Calculated results with some random noise added

Task: estimate the approximate DFT-r2SCAN result for chlorine hopping between interstitial positions in 4H-SiC [P63mc, No. 186] (q = +1).
Answer: E_mig within the (0 0 1) plane 2.26 eV

Q: What does approximate DFT-HSE06 give for In migration by the interstitial mechanism in MgO [Fm-3m] (rock-salt, charge +1)?
A: The migration barrier in all three dimensions is 1.53 eV.

Q: What does approximate DFT-HSE06 give for antimony hopping between interstitial positions in zinc blende ZnSe [F-43m, No. 216] (q = +1)?
A: The migration barrier in all three dimensions is 0.51 eV.

Task: estimate the approximate DFT-r2SCAN result for silver hopping between interstitial positions in rutile GeO2 [P42/mnm, No. 136] (q = +1).
Answer: [0 0 1] migration barrier 0.05 eV

Q: What does approximate DFT-HSE06 give for sulfur hopping between interstitial positions in β-Si3N4 [P63/m, No. 176] (q = -2)?
A: The [0 0 1] migration barrier is 0.09 eV.

Q: What does approximate DFT-r2SCAN give for iron hopping between interstitial positions in β-Ga2O3 [C2/m, No. 12] (q = +2, unpaired electrons: 4)?
A: The [0 1 0] migration barrier is 0.12 eV.

Task: estimate the approximate DFT-HSE06 result for phosphorus hopping between interstitial positions in rhombohedral YOF [R-3m, No. 166] (q = +5) (remark: r2SCAN's barrier changed by -0.77 eV from the smaller supercell to the larger, so it may not be converged in the cell's size; In r2SCAN another form that isn't compact lies up to 0.1 eV below the one that the barrier counts from; In r2SCAN the search met a form with two or more host atoms on other elements' sites, 4.0 eV under the path's top; The r2SCAN search in 96 sites also met a path whose top is at only about 1.8 eV; The lowest form's or the saddle's largest moves, in the smaller cell and then in HSE06, add up to over 0.8 Å, so HSE06's value is less sure).
Answer: E_mig within the (0 0 1) plane 2.05 eV

Q: What does approximate DFT-r2SCAN give for Be migration by the vacancy mechanism in Al2O3 [C2/m] (θ-phase, on Al's site, paired with a vacancy of Al, charge -4) (remark: The guest and the vacancy have formal charges of one sign, so they may repel, and be kept together only by the definition)?
A: The [0 1 0] migration barrier is 2.24 eV.

Task: estimate the approximate DFT-HSE06 result for lanthanum hopping between interstitial positions in zinc blende InP [F-43m, No. 216] (q = +3).
Answer: migration barrier in all three dimensions 1.34 eV

Q: What does approximate DFT-r2SCAN give for sodium hopping between interstitial positions in tetragonal ZrO2 [P42/nmc, No. 137] (q = +1) (remark: With this defect the whole of the smaller supercell can distort from the tetragonal structure, and fall in r2SCAN by 0.2 eV; The lowest form's or the saddle's largest moves, in the smaller cell and then in HSE06, add up to over 0.8 Å, so HSE06's value is less sure)?
A: The migration barrier in all three dimensions is 2.69 eV.

Task: estimate the approximate DFT-r2SCAN result for silicon hopping between interstitial positions in zinc blende GaSb [F-43m, No. 216] (q = +2).
Answer: migration barrier in all three dimensions 1.46 eV

Q: What does approximate DFT-r2SCAN give for vacancy-assisted diffusion of substitutional indium on platinum sites in fcc Pt [Fm-3m, No. 225]?
A: The migration barrier in all three dimensions is 1.08 eV.

Q: What does approximate DFT-r2SCAN give for phosphorus hopping between interstitial positions in hexagonal BN [P63/mmc, No. 194] (q = +1, unpaired electrons: 2)?
A: The E_mig within the (0 0 1) plane is 0.07 eV.

Q: What does approximate DFT-r2SCAN give for gallium hopping between interstitial positions in wurtzite ZnO [P63mc, No. 186] (q = +3) (remark: In r2SCAN a form with the displaced host atom further from the guest, or the host further rearranged, lies up to 0.3 eV below the lowest compact form)?
A: The E_mig within the (0 0 1) plane is 0.64 eV.

Task: estimate the approximate DFT-r2SCAN result for antimony hopping between interstitial positions in zinc blende ZnTe [F-43m, No. 216] (q = -1) (remark: The final single points moved r2SCAN's barrier by +0.14 eV, so it depends on the k-points, or on which electronic state a run finds).
Answer: migration barrier in all three dimensions 0.98 eV

Q: What does approximate DFT-r2SCAN give for N migration by the vacancy mechanism in Y2O3 [Ia-3] (bixbyite, on O's site, paired with a vacancy of O, charge +1)?
A: The migration barrier in all three dimensions is 1.28 eV.

Task: estimate the approximate DFT-HSE06 result for cobalt hopping between interstitial positions in zircon-type ZrSiO4 [I41/amd, No. 141] (q = +1, unpaired electrons: 2) (remark: By the program's test, r2SCAN's top is a crossing of two electronic states, and not a smooth saddle).
Answer: [0 0 1] migration barrier 0.37 eV

Task: estimate the approximate DFT-HSE06 result for Ga migration by the vacancy mechanism in ZnS [F-43m] (zinc-blende, on Zn's site, paired with a vacancy of Zn, charge -1).
Answer: migration barrier in all three dimensions 1.45 eV

Q: What does approximate DFT-HSE06 give for hydrogen hopping between interstitial positions in bulk 2H-WSe2 [P63/mmc, No. 194] (q = +1)?
A: The E_mig within the (0 0 1) plane is 1.54 eV.